ML estimates for real and hypothetical materials.

formula  symmetry  case  theory  remark  result
orthorhombic AgBiCl2S  #63  N dopant on a S site (N_S)  ML-r2SCAN with HSE06 band edges  further charges may be stable  (0/-1) defect level above the top of the valence band 0.48 eV
β-Al0.5In0.5GaO3–β-AlIn0.5Ga0.5O3 heterointerface, pseudomorphic on β-Al0.75In0.5Ga0.75O3(001)  -  -  an ML model of a dielectric-dependent hybrid + spin-orbit coupling  this method failed a lab check  valence band offset ΔE_v (positive if lower in β-AlIn0.5Ga0.5O3) 0.24 eV
a-SiO2-GeO2-ZrO2 (molar ratio 76:20:4)  -  -  ML-r2SCAN+rVV10  a learned potential made the glass  Young modulus 62 GPa
Ba3In2O6 (001) [I4/mmm]/GaAs (111)B [F-43m] heterostructure  -  -  ML-r2SCAN+rVV10 with HSE06 band edges  -  valence band offset ΔE_v (positive if lower in GaAs) -2.02 eV
Rh2Si2Se  P2/m  -  ML-r2SCAN+rVV10  -  estimated bandgap 0.00 eV
Cr2SnGeN4  Pmn21  (100) surface, from the bulk band edges  ML-r2SCAN  -  ionization potential 4.65 eV
a-Ta0.66Ge0.34O1.87N0.3  -  -  ML-r2SCAN with HSE06's shift  a learned potential made the glass; this method failed a lab check  estimated Tauc gap 4.02 eV
monoclinic Am4Mo3N16  #3  -  ML-PBEsol  -  room-temperature resistivity 176 μΩ·cm
Tb2Co2In  Cmmm  (041) surface  ML-r2SCAN  -  work function Φ 3.56 eV
PdHgSb  I4/mmm  -  ML-PBEsol  -  bulk modulus K 96 GPa
BiSb7S12  C2/m  (001) surface  ML-r2SCAN+D4  -  ionization potential 5.94 eV
largely disordered Pt3Os electrode on a-HfO2, with 4.5 O/nm² at the interface  -  -  ML-r2SCAN  a learned potential made the glass  unrelaxed W_sep 2.15 J/m^2